Values estimated by a neural network for real and hypothetical materials (not first-principles results)

According to ML-DFT-r2SCAN, Cs4PrEr2ScSeS7 [P3m1, #156] (remark: 4f levels left out) has a predicted band gap of 2.0 eV.
At the ML-r2SCAN+rVV10 with HSE06 band edges level, tetragonal Zr2Ni (110) on defect chalcopyrite ZnIn2Te4 (100) (remark: this method failed a lab check) shows an electron barrier of 0.7 eV.
At the ML-DFT-r2SCAN level, La2HfN3 [P-3m1] shows a plasma energy in r2SCAN of 4.1 eV.
According to ML-HSE06+SOC, Al0.4375Ga0.5625As0.4375P0.5625/In0.125Al0.875As0.0625P0.9375 on GaAs(001) (remark: this method failed a lab check) has a hole barrier from the first layer into the second of 0.4 eV.